Machine-learning estimates, not calculations

{"formula": "TiSb₂(112) (I4/mcm)/V(111) (Im-3m) interface", "xc": "ML-r²SCAN+rVV10", "work of separation W_sep [J m-2]": 3.5}
{"formula": "CaMg₂As₂(0001) (P-3m1)/BaMg₂As₂(0001) (P-3m1) interface", "xc": "ML-r²SCAN+rVV10", "work of separation W_sep [J m-2]": 1.6}